# Predictions of a model fitted to DFT for materials that may not exist

We ran ML-r²SCAN with hybrid band edges on an a-B0.7Dy0.3O1.5/3C-SiC stack (remark: a learned potential made the glass; this method failed a lab check; 4f levels left out) and found that its conduction band discontinuity (B0.7Dy0.3O1.5 minus 3C-SiC) is 3.5 eV.